Estimates, from a fitted model

Working with Tl4Si5Pr8Se24? Remember its ML-estimated forbidden gap is 3.0 electron-volts. Working with Tl2ZnI3.2F0.8 (P21, monoclinic)? Remember its ML-estimated forbidden gap is 3.0 electron-volts. Working with BeNd2S6Zn2? Remember its ML-estimated forbidden gap is 2.9 electron-volts. Working with EuScS3? Remember its ML-estimated forbidden gap is 1.4 electron-volts. Working with TlLuBr4? Remember its ML-estimated forbidden gap is 4.1 electron-volts. Working with KO12Se2Ta3 (P-3m1, trigonal)? Remember its ML-estimated forbidden gap is 4.0 electron-volts. Working with Cs3Bi2F9? Remember its ML-estimated forbidden gap is 4.7 electron-volts. Working with SrLa2ZnO5? Remember its ML-estimated forbidden gap is 4.7 electron-volts. Working with Ca2Bi2Se5? Remember its ML-estimated forbidden gap is 0.78 electron-volts. Working with In18.69Bi7.31S38? Remember its ML-estimated forbidden gap is 1.5 electron-volts. Working with Y2CaNiO5? Remember its ML-estimated forbidden gap is 2.9 electron-volts. Working with Ba0.3Eu2.7Ag2Sn2Se8? Remember its ML-estimated forbidden gap is 1.8 electron-volts. Working with Sr2Ni0.3Cu0.7TeO6? Remember its ML-estimated forbidden gap is 2.5 electron-volts. Working with Li1.9Tl0.1SrGeSe4? Remember its ML-estimated forbidden gap is 2.6 electron-volts. Working with Ca10Ge16B5.94Co0.06O51? Remember its ML-estimated forbidden gap is 4.9 electron-volts. Working with Sn8Zn13Si6As22? Remember its ML-estimated forbidden gap is 1.1 electron-volts.